| Compound | Space group | Theory | Largest longitudinal g [mV m/N] |
|---|---|---|---|
| triclinic Al1 Cu2 In1 S2 Se2 | P1, no. 1 | ML-r2SCAN | 30 |
| Cu(C4H4N2)(SCN) | P21 | ML-r²SCAN+rVV10 and r²SCAN | 153 |
| hexagonal magnesium selenide | P63mc, no. 186 | ML-r2SCAN | 141 |
| orthorhombic Ac3 O12 Y5 | I212121, no. 24 | ML-r²SCAN and HSE06 | 3 |